Surrogate-model predictions

As at a site normally held by O adjacent to a single La atom replacing Hf in HfSiO4 [I41/amd] was studied in ML-predicted HSE06 (remark: shallow levels aren't counted), where its 0/-1 level, VBM-referenced equals 3.1 eV.
Within estimated HSE06, Fe on the Ti sublattice adjacent to the V_Ti defect in tetragonal SrTiO3 (remark: shallow levels aren't counted) is found to have a position of the -1/-5 level above the VBM of 1.35 eV.
Within ML-estimated HSE06, Y occupying one Zr site and a single I atom replacing O side by side in HfZrO4 [Pc] (an ordered alloy) (remark: shallow levels aren't counted) is found to have a 0/-2 level relative to the VBM of 4.95 eV.
A complex of a Br_N substitution and a vacancy on the gallium site in wurtzite GaN was studied in ML-predicted HSE06 (remark: shallow levels aren't counted), where its (+2/+1) level measured from the valence band maximum equals 0.51 eV.
Within estimated HSE06, an interstitial N atom as a nearest neighbour of a single Cu atom replacing Ga in β-Ga2O3 (remark: shallow levels aren't counted) is found to have a transition level above valence band (-1/-2) of 3.57 eV.
Within surrogate HSE06, the 1NN complex of Al on the C sublattice with substitutional Ag on the Si site in 4H-SiC (remark: shallow levels aren't counted) is found to have a E(-2/-3) − E_VBM of 2.77 eV.
Within ML-predicted HSE06, a single As atom replacing O and a single P atom replacing Al on neighbouring sites in α-Al2O3 [R-3c] (remark: shallow levels aren't counted) is found to have a thermodynamic charge transition level (+4/+3) from the valence band of 1.08 eV.
Zr on the Al sublattice paired with substitutional Hf on the La site at nearest-neighbour distance in rhombohedral perovskite LaAlO3 was studied in ML-estimated HSE06 (remark: shallow levels aren't counted), where its +2/+1 charge-state transition energy above the VBM equals 4.68 eV.
Within ML-predicted HSE06, interstitial H next to interstitial Mn in wurtzite AlN (remark: shallow levels aren't counted) is found to have a +2/+1 charge-state transition energy above the VBM of 2.08 eV.
Within ML-HSE06, Bi on Si's site next to interstitial Cl in silicon (remark: shallow levels aren't counted) is found to have an energy of the +2/0 transition above the valence band top of 0.61 eV.
The Ca_Hf-F_i complex in o-HfO2 [Pca21] was studied in ML-predicted HSE06 (remark: shallow levels aren't counted), where its transition level above valence band (0/-1) equals 1 eV.
An O interstitial beside N at an O site in alpha-quartz SiO2 was studied in estimated HSE06 (remark: shallow levels aren't counted), where its -1/-3 level relative to the VBM equals 6.1 eV.
Ti at a Si site beside a La_Si substitution in β-Si3N4 [P63/m] was studied in estimated HSE06 (remark: shallow levels aren't counted), where its thermodynamic charge transition level (-1/-2) from the valence band equals 4.24 eV.
Within ML-estimated HSE06, a Mn_i interstitial beside a carbon interstitial in zinc-blende ZnTe (remark: shallow levels aren't counted) is found to have an energy of the +2/+1 transition above the valence band top of 0.01 eV.
The F interstitial with a single Si atom replacing As as its nearest neighbour in zinc-blende GaAs was studied in estimated HSE06 (remark: shallow levels aren't counted), where its 0/-2 level relative to the VBM equals 0.81 eV.